# Learned estimates of DFT results for known or invented materials (not first-principles results)

With ML-DFT-r2SCAN, we obtain for TlNb on a hafnium silicate substrate (remark: a learned potential made the glass) a W_sep (unrelaxed) of 0.3 J/m2.